Crystal  Theory  Remark  Formation energy per atom (E_form) [eV per atom]
amorphous Sb73Os18Ti9 oxide  ML-r²SCAN+rVV10  a learned potential made the glass  -1.56
amorphous Sb58K17S25  ML-r²SCAN+rVV10  a learned potential made the glass  -0.29
amorphous As35S39Se26  ML-r²SCAN+rVV10  a learned potential made the glass  -0.03
Fe72B23Si5 glass  ML-DFT-r2SCAN  a learned potential made the glass  -0.02